Machine-learning estimates, not calculations

Task: estimate the ML-predicted r²SCAN+rVV10 result for cubic Pt (111)/rhombohedral KDyS₂ (10-14) (remark: this method failed a lab check: work of separation).
Answer: work of interfacial separation 1.47 J/m2

Task: estimate the ML-predicted r²SCAN+rVV10 result for orthorhombic TlI (001)/tetragonal ZnF₂ (110).
Answer: work of interfacial separation 0.36 J/m2